Nb15Mo5Pt4 (P-1, triclinic), (101) facet; ML-GGA-PBEsol; vacuum work function 4.07 eV
MgPd2Sc (Fm-3m, cubic), (311) facet; ML-r²SCAN; vacuum work function 3.60 eV
WRh3 (C2/m, monoclinic), (10-1) facet; ML-r²SCAN; vacuum work function 4.55 eV
Sr4SnP (P4/mmm, tetragonal), (102) facet; ML-r2SCAN+rVV10; vacuum work function 2.50 eV
Pd2MoAl (I4/mmm), (213) surface; ML-r²SCAN; vacuum work function 4.50 eV
ordered ScAl1.5Ga1.5NiPd (I4/mmm, tetragonal), (101) facet; ML-r²SCAN; vacuum work function 4.20 eV
Ca15Mg4InIr4 (P4/mmm), (311) surface; ML-r²SCAN; vacuum work function 2.88 eV
TaPt3 (Pmmn, orthorhombic), (010) facet; ML-r²SCAN; vacuum work function 5.04 eV
YZn3 (Pnma), (210) surface; ML-r2SCAN+rVV10; vacuum work function 3.87 eV
Pd5Ca (P6/mmm), (20-21) surface; ML-r²SCAN; vacuum work function 4.23 eV
ZrIn3 (Pm-3m, cubic), (221) facet; ML-r2SCAN+rVV10; vacuum work function 4.13 eV
Y5Sc7Ni2Ag2Te4 (Cmce), (100) surface; ML-r2SCAN+rVV10; vacuum work function 3.46 eV
YGe3 (Cmcm), (111) surface; ML-r²SCAN; vacuum work function 3.87 eV
LaPt5 (P6/mmm), (10-11) surface; ML-r²SCAN; vacuum work function 4.58 eV
La28InGe7Bi15 (F-43m, cubic), (110) facet; ML-r2SCAN+rVV10; vacuum work function 3.39 eV
Ta6IrAs (Pm-3, cubic), (201) facet; ML-r²SCAN; vacuum work function 4.19 eV